Machine-learning estimates, not calculations

When Li on Al's site next to interstitial N in wurtzite AlN [P63mc] is calculated with surrogate HSE (remark: shallow levels aren't counted), the charge-state transition level (+1/+2) referenced to the VBM is 0.89 eV.
When Nb on Zr's site next to Sn on Zr's site in monoclinic ZrO2 [P21/c] is calculated with ML-estimated HSE (remark: shallow levels aren't counted), the charge-state transition level (−3/−2) referenced to the VBM is 4.79 eV.